# Properties predicted by machine learning for real and hypothetical materials (not first-principles results)

Q: What does ML-r2SCAN meta-GGA give for amorphous Si88Lu8La4 oxide (remark: a learned potential made the glass)?
A: The static dielectric constant is 5.01.

Q: What does ML-HSE06 hybrid DFT give for Rb2GdLaO4 [P-3m1]?
A: The estimated band gap is 4.81 eV.

Q: What does ML-r2SCAN meta-GGA give for Y2Be3GaCuNi5 [R3m]?
A: The estimated band gap is 0.00 eV.

Q: What does ML-r2SCAN meta-GGA give for LaScS3 [Pnma]?
A: The electronic permittivity by r2SCAN is 7.23.

Task: estimate the ML-HSE06 hybrid DFT result for KGeSe3 [P-1].
Answer: estimated band gap 2.08 eV

Task: estimate the ML-r2SCAN and HSE06 result for Ca6InN5 [P6_3/mcm].
Answer: static permittivity 14.2

Q: What does ML-r2SCAN+U give for MgCd3Ni12O16 [P4_122]?
A: The energy of formation is -1.35 eV per atom.

Task: estimate the ML-r2SCAN+rVV10 result for a-Pb0.56Sr0.28Si0.16Ox (remark: a learned potential made the glass).
Answer: formation energy -2.12 eV/atom

Q: What does ML-r2SCAN+rVV10 give for two-layer GeBr2 (remark: this method failed a lab check)?
A: The work of separation is 0.206 J/m².

Q: What does ML-r2SCAN meta-GGA give for Au5Sb3 [P4/mmm]?
A: The plasma frequency is 6.92 eV.

Task: estimate the ML-rev-vdW-DF2 result for KBiCu2F8 [I422].
Answer: energy of formation -2.17 eV per atom

Q: What does ML-r2SCAN+rVV10 with HSE06 band edges give for cubic C (100) contacted by tetragonal Ta3B2 (100) (remark: this method failed a lab check)?
A: The electron barrier is 4.10 eV.